compound  functional  remark  result
Zn (0001) on a GaN (101̄0) substrate  ML-r2SCAN+rVV10  this method failed a lab check  interfacial work of separation 1.30 J/m2
eulytine-type Bi₄Ge₃O₁₂ (100) grown on benitoite-type BaTiSi₃O₉ (0001)  ML-r2SCAN+rVV10 with HSE06 band edges  -  VBO (Bi₄Ge₃O₁₂ relative to BaTiSi₃O₉) 0.37 eV
a-Mg–Si–La–O–N (22.2 at.% Mg, 17.2 at.% Si, 2.5 at.% La, 53.4 at.% O and 4.6 at.% N)  ML-r2SCAN meta-GGA  a learned potential made the glass  energy of formation -2.83 eV/atom
interface of CdSe₀.₆₂₅Te₀.₃₇₅ with MgS₀.₀₆₂₅Se₀.₃₇₅Te₀.₅₆₂₅ on a (001) CdSe₀.₇₅Te₀.₂₅ substrate  ML-HSE06+SOC  this method failed a lab check  VBO (CdSe₀.₆₂₅Te₀.₃₇₅ relative to MgS₀.₀₆₂₅Se₀.₃₇₅Te₀.₅₆₂₅) 0.51 eV